Machine-learning estimates, not calculations

Calculations on the C_Zr-Si_Zr pair in monoclinic ZrO2 (P21/c) with ML-HSE06 yield an energy lowering upon pairing, C_Zr(0) + Si_Zr(0) → C_Zr–Si_Zr(0) of 1.09 eV.
Calculations on Si occupying one In site adjacent to Cr at an interstitial site in bixbyite In2O3 with ML-estimated HSE06 yield a complex binding energy for total charge +2 of 0.46 eV.